* Nb₁₂CrGe₂C [#123]: ML-r²SCAN ρ0λ product 16.6 ×10⁻¹⁶ Ω m²
* YCuAl [#166]: ML-r²SCAN ρ0λ product 15.3 ×10⁻¹⁶ Ω m²
* AlLaZr₂N [#123]: ML-r²SCAN ρ0λ product 15.3 ×10⁻¹⁶ Ω m²
* La4Co3Al16 [P4/mmm]: ML-r²SCAN ρ0λ product 41.7 ×10⁻¹⁶ Ω m²
* SrIr₂InSn [#129]: ML-r²SCAN ρ0λ product 20.1 ×10⁻¹⁶ Ω m²
* MgPt4Ir [F-43m]: ML-r²SCAN ρ0λ product 9.9 ×10⁻¹⁶ Ω m²
* BaCa₂Ga₁₃Cu₄Pd₄ [#139]: ML-r²SCAN ρ0λ product 16.2 ×10⁻¹⁶ Ω m²
* Zr₃TeO [#221]: ML-r²SCAN ρ0λ product 12.5 ×10⁻¹⁶ Ω m²